Surrogate-model predictions

When Sn substituting for Hf next to Ta on the Hf site in polar orthorhombic HfO2 is calculated with ML-predicted HSE06, the energy lowering upon pairing, Sn_Hf(-2) + Ta_Hf(-4) → Sn_Hf–Ta_Hf(-6) is -0.74 eV. We ran surrogate HSE06 on As on Al's site next to Sn on Al's site in α-Al2O3 and found that its binding energy of the +2 complex is -0.33 eV. We ran ML-HSE06 on the Be_Si-Hf_Si pair in α-quartz SiO2 and found that its charge-neutral pair binding energy is 1.21 eV. When substitutional Sc on the Si sublattice next to an extra, interstitial K atom in 4H-SiC (space group P63mc) is calculated with ML-predicted HSE06, the binding energy (positive if they attract) (Sc_Si(-1) + K_i(+1) → Sc_Si–K_i(0)) is 0.81 eV.